{"compound": "GaN(0001)/TiNi interface", "method": "ML-r2SCAN with HSE06 band edges", "remark": "this method failed a lab check", "electron barrier [eV]": 0.5}
{"compound": "orthorhombic OsGaBa2N5", "space_group": "Pmmm", "system": "N antisite on the Ga site (N_Ga)", "method": "ML-r2SCAN with HSE06 band edges", "remark": "further charges may be stable", "transition level above valence band (+1/0) [eV]": 1.0}
{"compound": "tetragonal AuBr", "space_group": "I4_1/amd", "system": "vacant Br site (Va_Br)", "method": "ML-r2SCAN+rVV10 with HSE06 band edges", "remark": "further charges may be stable", "transition level above valence band (+1/0) [eV]": 0.2}
{"compound": "orthorhombic RhZnHf2Y2", "space_group": "Pnma", "system": "(111)-oriented surface", "method": "ML-r²SCAN", "surface energy [J/m²]": 1.5}
{"compound": "monoclinic SnMnCu2O4", "space_group": "P2/m", "method": "ML-r2SCAN+U+rVV10", "formation energy [eV per atom]": -1.4}
{"compound": "tetragonal PaBaKO4", "space_group": "I4mm", "method": "ML-r²SCAN", "bulk modulus [GPa]": 79}
{"compound": "monoclinic Sc2SrO4", "space_group": "P2_1/c", "method": "ML-r2SCANh", "static dielectric constant": 19}
{"compound": "InAlP2(110)/Au3Cu interface", "method": "ML-r2SCAN with HSE06 band edges", "remark": "this method failed a lab check", "electron barrier [eV]": 1.3}
{"compound": "trigonal Ca2SrO3", "space_group": "P-3m1", "method": "ML-r²SCAN", "electron effective mass [electron masses]": 0.6}
{"compound": "monoclinic PtSe2", "space_group": "C2/m", "system": "(20-1)-oriented surface", "method": "ML-rev-vdW-DF2", "surface energy [J/m²]": 0.3}
{"compound": "orthorhombic CuTi6Si9GeAs5", "space_group": "Cmcm", "method": "ML-r²SCAN", "phonon-limited resistivity at 300 K [μΩ cm]": 28}
{"compound": "orthorhombic SnPdTi", "space_group": "C222_1", "method": "ML-r²SCAN", "plasma frequency [eV]": 0.9}
{"compound": "GaAs0.6875Sb0.3125/In0.5625Al0.4375As on GaAs(001)", "method": "ML-HSE06 + spin-orbit coupling", "remark": "this method failed a lab check", "electron barrier from the first layer into the second [eV]": 0.0}
{"compound": "Y21.5Hf17.6O47.5N13.4 glass", "method": "ML-r2SCAN+rVV10", "remark": "a learned potential made the glass", "density [g/cm³]": 7.1}
{"compound": "Al16.6Si15.5Sc4.8O63.1 glass", "method": "ML-HSE", "remark": "a learned potential made the glass", "predicted gap with tail states [eV]": 5.6}
{"compound": "monoclinic IrCuBa3O6", "space_group": "C2/c", "system": "(22-1)-oriented surface, from the bulk band edges", "method": "ML-r²SCAN", "ionization energy [eV]": 2.8}